Formula, Space group, Case, Functional, Remark, (+/0) level relative to the valence band maximum [eV]
inverse spinel MgGa2O4, P4122, Al_Mg, ML-DD-RSH-CAM, further charges may be stable, 6.39
monoclinic K5InSe4, P21/c, Sr_K, ML-DD-RSH-CAM, further charges may be stable, 3.63
Ga3AlAs4, I-42m, As on Al's site, ML-DFT-HSE06, further charges may be stable, 0.98
orthorhombic Ca2PtO4, Pbam, La_Ca, ML-r²SCAN with HSE06 band edges, further charges may be stable, 2.02
Be2GeSiAs4, I-4, Tm on Be's site, ML-DFT-HSE06, further charges may be stable; 4f levels left out, 1.20
triclinic Li3CoFeS4, P1, Co_Li, ML-r²SCAN with HSE06 band edges, further charges may be stable, 1.47
Cu2BeGeSe2S2, Fmm2, In on Be's site, ML-DD-RSH-CAM, further charges may be stable, 1.46
rhombohedral K2LiAlH6, R-3m, Dy_Li, ML-DD-RSH-CAM, further charges may be stable; 4f levels left out, 3.89
monoclinic Ca4Nb2O9, P21/c, Nb_Ca, ML-r²SCAN with HSE06 band edges, further charges may be stable, 4.37
Al4O5, P21, interstitial O, ML-DFT-HSE06, further charges may be stable, 0.13
monoclinic K2Ti6O13, C2/m, H_i, ML-DD-RSH-CAM, further charges may be stable, 4.47
trigonal Sc2Cr3S12, P321, V_S, ML-r²SCAN with HSE06 band edges, further charges may be stable, 0.59
hexagonal ordered Ba1.5Sr1.5SbN, P63/mmc, O_N, ML-r²SCAN+rVV10 with HSE06 band edges, further charges may be stable, 1.34
monoclinic P2Te3, P21/c, P_Te, ML-r²SCAN+rVV10 with HSE06 band edges, further charges may be stable, 0.31
monoclinic GaRhSe, P21, V_Ga, ML-DFT-HSE06, further charges may be stable, 0.29
hexagonal CdTe, P63mc, Gd_Cd, ML-r²SCAN+rVV10 with HSE06 band edges, further charges may be stable; 4f levels left out, 1.62
orthorhombic YF3, Pnma, Zr_Y, ML-DFT-HSE06, further charges may be stable, 7.44
tetragonal Ba6Ga7N11, P42/m, Fe_Ga, ML-r²SCAN with HSE06 band edges, further charges may be stable, 0.90
triclinic Cd8Ga8BiP7S8, P1, S_Ga, ML-DD-RSH-CAM, further charges may be stable, 0.59
SrRh2P2, P3221, Si on P's site, ML-r²SCAN with HSE06 band edges, further charges may be stable, 0.07
rhombohedral Ba7Zr(BO3)6, R-3, Br_O, ML-DD-RSH-CAM, further charges may be stable, 5.70
monoclinic Cs3AlTe3, P21/c, Sb_Cs, ML-r²SCAN+rVV10 with HSE06 band edges, further charges may be stable, 0.65
monoclinic Sr3ZrSi2O9, P21/c, La_Zr, ML-DFT-HSE06, further charges may be stable, 0.55
tetragonal CuAlSnSe4, I-4, Sb_Sn, ML-DFT-HSE06, further charges may be stable, 0.77